Estimates, from a fitted model

Columns: ML-estimated Young's modulus [GPa]; ML-estimated formation enthalpy [eV/atom]
Ir₅Zn₈, 166 -0.26
Hf₀.₆₃Ta₀.₃₇C₀.₉₄, 498 -1.0
TaNbFe2O8, 213 -2.5
NiCuEu, 71 -0.18
Ti3As5, 177 -0.78
Ta₂Ti₃C₃O₂ (space group Fm-3m), 359 -1.6
Er0.92Li0.08, 56 -0.05
AlTi₆SiN₄, 312 -1.5
CdPr₂Li₄Ge₃, 89 -0.61
ZrH₆C₅N₈, 24.0 -0.07
CdGaKSe₃ (space group F-43m), 34.1 -1.0
Ni₀.₇Au₀.₃, 160 0.01
Ta0.486V0.054Fe0.37Al0.09, 261 -0.18
Ga₃B₂₈, 365 -0.04
GeO (germanium(II) oxide), 74 -1.4
ScNi₁₂, 216 -0.17